Properties predicted by machine learning for possibly hypothetical materials (not calculations).

Calculations on CsNaHgTe2 (space group I-4m2) with ML-r²SCAN+rVV10 yield a K0 of 21.8 GPa.